Approximate values from a learned model for real and hypothetical materials (not simulated directly)

- Sr4CaMnIn2Ag (R3m): ML-DFT-r2SCAN reflectance at 650 nm 58.3 %
- monoclinic La4Y2Sb5N3 (#6): ML-r2SCAN+rVV10 reflectance at 650 nm 37.6 %
- rhombohedral Hf6Mg3Nb4Co5Ag2 (#166): ML-DFT-r2SCAN reflectance at 650 nm 57.1 %
- trigonal Ti5Al3Po2Se (#156): ML-DFT-r2SCAN reflectance at 650 nm 48.7 %
- orthorhombic LaTb2Se4 (#63): ML-r2SCAN+rVV10 reflectance at 650 nm 14.3 %
- hexagonal Mg6PdIn2 (#189): ML-DFT-r2SCAN reflectance at 650 nm 78.3 %
- rhombohedral Mg2MnZn16 (#160): ML-DFT-r2SCAN reflectance at 650 nm 71.5 %
- orthorhombic LuCoSn3 (#65): ML-DFT-r2SCAN reflectance at 650 nm 50.9 %
- tetragonal Sr2Pd4MnSi3 (#115): ML-DFT-r2SCAN reflectance at 650 nm 59.8 %
- orthorhombic Au2ZnGa2 (#69): ML-DFT-r2SCAN reflectance at 650 nm 74.2 %
- tetragonal Ce8MnCrN6 (#107): ML-DFT-r2SCAN reflectance at 650 nm 45.2 %
- tetragonal TiTaNb6 (#87): ML-DFT-r2SCAN reflectance at 650 nm 57.8 %
- tetragonal La2WIr5Pd2 (#127): ML-DFT-r2SCAN reflectance at 650 nm 58.3 %
- orthorhombic MnPd4 (#74): ML-DFT-r2SCAN reflectance at 650 nm 63.2 %
- tetragonal ZrZnMg2 (#123): ML-DFT-r2SCAN reflectance at 650 nm 46.6 %
- orthorhombic V2NAl (#38): ML-DFT-r2SCAN reflectance at 650 nm 52.5 %